Estimates, from a fitted model

# ML-estimated energy gap [eV]; ML-estimated static dielectric constant
Pd0.85Cd0.15S = 1.01 14.9
CdNaP (space group F-43m) = 1.07 16.6
As4OsCl0.97O4F0.03 = 2.70 10.1
CdErNaTe3 = 1.70 14.2
ZnRbAsSe3 = 1.88 9.8
Cu2S3.92Se0.08SnZn = 1.49 10.8
SnLaKS4 = 2.73 11.7
CsPS2 = 2.93 8.1
Sb1.75As0.25Te2Se = 0.39 173
Cu0.68Ga0.64Ge0.3325Si0.0175S2 = 2.31 9.7
Sb2Te1.77O1.23 = 0.59 136
Ti2ZnAg18GeS16 = 1.37 15.3
Sr2Nb2(SO5)3 = 3.72 12.8
Ba0.8Sr0.2CS3 = 3.61 9.6
CuBaLaS3 = 2.38 14.2
TbV0.4P0.6O4 = 3.88 10.1
ZnSn0.2Ti0.8O3 = 3.43 42.6
Cu0.99Ag0.01FeS2 = 0.51 16.9
AgZn3PS6 = 2.86 9.2
K0.06Rb0.94Zn2BI2O3 = 5.33 5.4
GaInTe3 = 1.06 13.9
NaPrSe3 = 1.62 16.1
Te0.94Se0.06 = 0.38 42.8
BP0.8Ge0.2 = 2.03 10.1